Estimates, from a fitted model

Columns: ML-estimated thermal conductivity [W m⁻¹ K⁻¹]; ML-estimated bulk modulus [gigapascals]
Ba0.6La0.001F2.4 is 1.3, 37.6
Sr3Sc4O9 is 3.2, 130
Ca2SnB4S10 is 1.7, 44.1
Pr2Ti2O7 is 1.8, 169
Er2Hf2S7 is 1.1, 80
Ca0.8Sr0.2F2 is 4.3, 79
Cs6Co3Ge2S8 is 0.76, 20.6
Ba4Zr3Se10 is 0.68, 58
RhN is 51, 285
Mg3Al2Si3Se12 is 1.1, 43.6
InCaTe3 is 0.77, 27.4
ErFeGe2 is 5.8, 108
NaSrP (P63/mmc) is 2.4, 41.4
K2SrO2 is 3.0, 46.6
Ca3Zr2Te7 is 0.9, 37.1
Ca3.57Nd0.43Bi3 is 0.9, 40.8
Zn0.85Be0.15Se is 4.7, 69
Dy4AlSbS9 (Aea2) is 0.77, 67
KPr3Mo2S11 is 1.1, 39.6
MgCu2S2 is 1.4, 85
Cd(Lu15Se23)2 is 2.3, 61
CeMgS3 is 1.8, 67
Ti6Zn3La2Ni4O22 is 1.9, 176
CsS2 is 0.77, 12.2